Estimates for ideal, clean interfaces

1. hexagonal Hf5Ge3(10-10)/TiSi2(010) (Cmcm) junction: ML-estimated r2SCAN+rVV10 ideal work of separation 4.18 J/m²